| formula | method | remark | conduction band offset E_c(second layer) − E_c(first layer) [eV] |
|---|---|---|---|
| In0.5625Al0.4375P/In0.5Ga0.5P on Si0.25Ge0.75(001) | ML-HSE06+SOC | this method failed a lab check | -0.01 |
| junction between InSb0.125As0.875 and In0.0625Al0.0625Ga0.875As on GaSb(110) | ML-HSE06+SOC | this method failed a lab check | -0.08 |
| junction between In0.375Al0.1875Ga0.4375As and In0.1875Al0.75Ga0.0625As0.8125Sb0.1875 on InP(001) | ML-HSE06+SOC | this method failed a lab check | 0.63 |
| junction between GaAs and Zn0.8125Cd0.1875S0.5625Se0.4375 on GaAs(110) | ML-HSE06+SOC | this method failed a lab check | -0.10 |
| junction between Cd0.5Zn0.5Se and GaAs on Al0.9375Ga0.0625As(001) | ML-HSE06+SOC | this method failed a lab check | 0.30 |
| junction between Al0.0625In0.9375P and In0.0625Al0.1875Ga0.75As on GaAs(001) | ML-HSE06+SOC | this method failed a lab check | 0.15 |
| Zn0.875Cd0.125Se/Al0.125Ga0.875As0.375Sb0.625 on GaAs(001) | ML-HSE06+SOC | this method failed a lab check | 0.25 |
| junction between Ga0.875In0.125As and AlAs on In0.125Ga0.875P(110) | ML-HSE06+SOC | this method failed a lab check | -0.22 |
| junction between Cd0.6875Hg0.3125Se and CdSe0.4375S0.5625 on GaSb(001) | ML-HSE06+SOC | this method failed a lab check | 0.49 |
| junction between In0.5Al0.1875Ga0.3125As and AlSb0.375As0.625 on InP(001) | ML-HSE06+SOC | this method failed a lab check | 0.63 |
| junction between Cd0.75Hg0.25Te and Cd0.8125Mg0.1875Se0.25Te0.75 on CdSe0.25Te0.75(001) | ML-HSE06+SOC | this method failed a lab check | 0.28 |
| In0.4375Ga0.5625As0.625Sb0.375/Zn0.9375Cd0.0625Te on In0.5625Al0.4375As(001) | ML-HSE06+SOC | this method failed a lab check | 1.12 |